Formula & Symmetry & Functional & Highest polar longitudinal frequency [cm-1] \\
\hline
gallium tantalum vanadium oxide (GaTaVO$_6$) & P4$_2$nm, No. 102 & ML-r2SCAN+U and HSE06 & 835 \\